Estimated by a model fitted to DFT

ML-predicted r2SCAN+rVV10 gives Fm-3m TaN(100) on Pa-3 PdSb2(110) a work of separation of 1.79 J/m².
ML-predicted r2SCAN+rVV10 gives I4/mmm TiAl3(001) on top of I4/mcm Ir3Si(101) a work of separation of 4.92 J/m².
ML-predicted r2SCAN+rVV10 predicts that Pbam Ru5Si3(010) on top of R3m InSe(0001) (remark: this method failed a lab check: work of separation) has a work of separation of 0.78 J/m².
ML-predicted r2SCAN+rVV10 gives R-3m CuInO2(11-20) on top of F-43m GaAs(100) a work of separation of 1.25 J/m².
ML-predicted r2SCAN+rVV10 gives P63/mmc Na3As(0001) on Cccm SrGa2Te4(110) a work of separation of 0.63 J/m².
ML-predicted r2SCAN+rVV10 predicts that Fd-3m LaMg2(111) on top of P6_3/mmc Mg(10-10) has a work of separation of 1.74 J/m².
ML-predicted r2SCAN+rVV10 gives Fm-3m ZrC(100) on top of Pmmn RuB2(110) a work of separation of 3.26 J/m².
ML-predicted r2SCAN+rVV10 gives R-3c LaAlO3(0001) on top of P-3m1 SrMg2As2(10-11) a work of separation of 0.73 J/m².
ML-predicted r2SCAN+rVV10 gives Fm-3m LaMg3(110) on P63/mmc V2AlC(0001) a work of separation of 2.99 J/m².
ML-predicted r2SCAN+rVV10 gives Pm-3m ZrIr3(100) on top of P6_3/mmc NiSb(10-11) a work of separation of 4 J/m².
ML-predicted r2SCAN+rVV10 gives Fm-3m PmPo(100) on top of Fm-3m CdO(100) (remark: this method failed a lab check: work of separation) a work of separation of 1.53 J/m².
ML-predicted r2SCAN+rVV10 gives P-3m1 TiTe2(0001) on top of Pm-3m YbPd(111) a work of separation of 1.27 J/m².
ML-predicted r2SCAN+rVV10 predicts that C2/m Pt3Si(11-1) on P63/mmc Zn(0001) has a work of separation of 2.48 J/m².
ML-predicted r2SCAN+rVV10 predicts that Imm2 Cu2SnTe3(010) on top of I4/mcm CuAl2(110) has a work of separation of 0.95 J/m².
ML-predicted r2SCAN+rVV10 predicts that Cmc2_1 Si2N2O(100) on top of F-43m SiGe(110) has a work of separation of 2.93 J/m².
ML-predicted r2SCAN+rVV10 gives Pm-3m FeCo(110) on top of P-3m1 SnSe2(0001) (remark: this method failed a lab check: work of separation) a work of separation of 2.39 J/m².
ML-predicted r2SCAN+rVV10 gives R-3 Mo3Te4(01-12) on Im-3m Nb(110) a work of separation of 1.88 J/m².
ML-predicted r2SCAN+rVV10 gives Pna2_1 CdP2(010) on top of Pbca HfO2(010) a work of separation of 0.71 J/m².
ML-predicted r2SCAN+rVV10 gives P42/mnm MgH2(100) on F-43m CdTe(100) a work of separation of 0.5 J/m².
ML-predicted r2SCAN+rVV10 predicts that P6_3mc InN(0001)A on top of P-3m1 ZrS2(0001) has a work of separation of 1.34 J/m².
ML-predicted r2SCAN+rVV10 predicts that Fm-3m Ni(100) on top of Fm-3m ScS(100) has a work of separation of 2.43 J/m².
ML-predicted r2SCAN+rVV10 gives Fm-3m Ag(110) on Pm-3m Ti3AlN(100) a work of separation of 2.4 J/m².
ML-predicted r2SCAN+rVV10 predicts that P6/mmm YSi2(10-10) on top of Pnma PtSi(011) has a work of separation of 1.81 J/m².
ML-predicted r2SCAN+rVV10 predicts that P3221 SiO2(10-11) on P-31m Li2ZrF6(10-10) has a work of separation of 2.05 J/m².